formula, space group, functional, energy separation of the spin-split valence bands [meV]
Na2Sr2AsN, P-6m2, ML-r2SCAN+SOC, 0.00
SmBi3O6, R3, ML-r2SCAN+SOC, 13.54
C12H10CoKN10, C2/c, ML-r2SCAN+SOC, 0.00
P13H13FO, P-1, ML-r2SCAN+SOC, 0.00
BaK2Np3O12, R-3m, ML-r2SCAN+SOC, 0.00
C20H20Cl6O8Ni, P-1, ML-r2SCAN+SOC, 0.00
ScInSe2, P6_3/mmc, ML-r2SCAN+SOC, 0.00
CsNaLi4P2Se8, P21/m, ML-r2SCAN+SOC, 0.00